# Learned estimates of DFT results for possibly hypothetical materials (not calculations)

LiHo₃Ge₂O₈F₂ (C2/c, no. 15), Bi incorporated on the Ge sublattice, at the allowed chemical potentials that minimize its formation energy / ML-r2SCAN with HSE06 band edges (remark: further charges may be stable) / defect formation energy at mid-gap: 1.89 eV
Pd₉AlSn₂ (P4/mmm, no. 123) / ML-r2SCAN / E_form: -0.52 eV/atom
a-HfO₂ with an Ag₃Cr overlayer / ML-r2SCAN (remark: a learned potential made the glass) / unrelaxed work of separation: 0.98 J/m^2
bilayer AgTe2I / ML-r2SCAN+rVV10 (remark: this method failed a lab check) / separation energy per unit area: 0.316 J/m^2